Surrogate-model predictions for possibly hypothetical materials (not first-principles results)

We ran ML-r2SCAN on a (311)-oriented GaCo$_2$Se$_4$ surface (Fd-3m) and found that its surface energy is 0.63 J/m2.

When a (001)-oriented Mn$_2$Ni$_3$Zn$_8$S$_{13}$ surface (Cm) is calculated with ML-r2SCAN+U, the surface energy is 0.64 J/m2.

When the (112) surface of RbTi3N4 (P21/m) is calculated with ML-r2SCAN, the surface energy is 0.81 J/m2.

We ran ML-r2SCAN on a (201)-oriented MnSrO$_2$ surface (Cmc2$_1$) and found that its surface energy is 0.89 J/m2.

When a (150)-oriented Ti$_2$BN surface (Cmcm) is calculated with ML-r2SCAN, the surface energy is 2.20 J/m2.

When a (01-12)-oriented Pt$_9$PdAg$_3$Ni$_3$ surface (P3) is calculated with ML-r2SCAN, the surface energy is 1.60 J/m2.

When the (102) face of ZnGeAs$_2$ (zinc germanium diarsenide) (I-42d) is calculated with ML-r2SCAN+rVV10, the surface energy is 0.87 J/m2.

When a (01-12)-oriented ZrBeN$_2$ surface (P3m1) is calculated with ML-r2SCAN, the surface energy is 1.31 J/m2.